Estimates for ideal, clean interfaces

Task: estimate the surrogate r2SCAN+rVV10 result for Pm-3n Nb3Te(110) on I-42m V3S(110).
Answer: work of separation 4.1 J m-2

Q: What does surrogate r2SCAN+rVV10 give for HfSiS (001) (P4/nmm) grown on LiGa (100) (Fd3̄m)?
A: The work of separation is 0.5 J m-2.

Q: What does surrogate r2SCAN+rVV10 give for Au (001) deposited on orthorhombic perovskite-type NaTaO₃ (001) (remark: this method failed a lab check: a work of adhesion's change between two substrates)?
A: The work of separation is 0.7 J m-2.

Task: estimate the surrogate r2SCAN+rVV10 result for GeO₂ (101̄1) (P3₁21) grown on ScTaO₄ (010) (P2/c).
Answer: work of separation 0.9 J m-2

Q: What does surrogate r2SCAN+rVV10 give for BaF₂ (110) (Fm3̄m) grown on ZnCl₂ (010) (Pna2₁)?
A: The work of separation is 0.6 J m-2.

Task: estimate the surrogate r2SCAN+rVV10 result for NbN (101̄0) (P6̄m2) grown on RbHoO₂ (0001) (R3̄m) (remark: this method failed a lab check: work of separation).
Answer: work of separation 0.6 J m-2

Task: estimate the surrogate r2SCAN+rVV10 result for Si₂CN₄ (100) (Aea2) grown on KAlF₄ (001) (P4/mbm).
Answer: work of separation 0.2 J m-2

Task: estimate the surrogate r2SCAN+rVV10 result for TiAl(101) on B-ended ZrB2(0001) (aluminium diboride structure) (remark: this method has passed no lab check, and failed one on pairs that react).
Answer: work of separation 5.5 J m-2

Task: estimate the surrogate r2SCAN+rVV10 result for In (101) deposited on Si-terminated A15-type Mo₃Si (110) (remark: this method has passed no lab check, and failed one on pairs that react).
Answer: work of separation 1.5 J m-2

Q: What does surrogate r2SCAN+rVV10 give for Pt(111) on ScN(001) (rock salt structure) (remark: this method failed its lab check)?
A: The work of separation is 2.2 J m-2.

Q: What does surrogate r2SCAN+rVV10 give for Rh₂P (111) (Fm3̄m) grown on Pt (110) (Fm3̄m)?
A: The work of separation is 3.3 J m-2.

Q: What does surrogate r2SCAN+rVV10 give for CuInSe₂ (101) (I4̄2d) grown on LuNiSb (110) (F4̄3m)?
A: The work of separation is 1.5 J m-2.